Estimates, from a fitted model

# ML-estimated formation enthalpy [eV per atom]; ML-estimated Debye temperature Θ_D [K]; ML-estimated thermal conductivity [W/(m K)]; ML-estimated thermal expansion coefficient [×10⁻⁶ K⁻¹]; ML-estimated bulk modulus [GPa]
Cu3NbSe2: -0.42 241 3.26 14.8 76
Ga2Co7: -0.16 376 29.6 12.9 175
CrNi2Ge: -0.24 269 11.5 14.0 167
Te0.4Sb0.6: -0.09 177 0.97 15.9 39.7
NaCaN: -0.53 469 4.65 18.9 66
ReCeNSe4: -0.89 196 1.47 13.6 40.6
Rb2PdCl4: -1.65 163 1.15 43.7 13.6
Au2Sn (No. 227): -0.11 161 25.7 18.4 109
CoMn6O13: -1.81 566 6.3 8.3 151
AgNaSe (No. 129): -0.68 217 0.81 27.4 40.3
CaH4Cl2S2: -1.00 241 1.66 23.8 17.5
Hf5Ge4: -0.79 314 7.9 9.5 143
Sc2Cu3: -0.25 342 36.0 15.0 97
Ni3Pb: -0.01 279 23.0 14.0 144
Ca5Zn4: -0.23 260 41.9 22.1 32.0
Tb2GaC (P63/mmc): -0.60 311 8.0 9.9 85